Estimates from a network trained on simulations for known or invented materials:

Calculations on MnP4O12 in C2/c with ML-r2SCAN+U yield a G of 31.9 GPa.